Machine-learning estimates, not calculations

La$_2$TiO$_5$(001)/PbTi$_3$O$_7$(100) interface by estimated r2SCAN+rVV10 → ideal work of separation 2.1 J m⁻²
Fm-3m ZrN(100) on P63/mmc Re(10-10) by estimated r2SCAN+rVV10 → ideal work of separation 3.21 J m⁻²
TiO2-terminated cubic perovskite-type SrTiO$_3$(001)/Bi(0001) interface by estimated r2SCAN+rVV10 (remark: this method failed a lab check: a work of adhesion's change between two substrates) → ideal work of separation 0.41 J m⁻²
P63/mmc Hf(0001) on Fm-3m NiSi2(111) by estimated r2SCAN+rVV10 → ideal work of separation 3.7 J m⁻²
P-3m1 HfTe2(0001) on P4/mmm TiAl(110) by estimated r2SCAN+rVV10 → ideal work of separation 0.92 J m⁻²
wurtzite-type GaN(10$\bar{1}$0)/Li(110) interface by estimated r2SCAN+rVV10 (remark: this method failed its lab check) → ideal work of separation 1.83 J m⁻²
Na(110) on SiO2(110) (rutile structure) by estimated r2SCAN+rVV10 (remark: this method failed a lab check: a work of adhesion's change between two substrates) → ideal work of separation 0.97 J m⁻²
hexagonal La(0001)/Hf$_3$AlN(021) interface by estimated r2SCAN+rVV10 → ideal work of separation 2.51 J m⁻²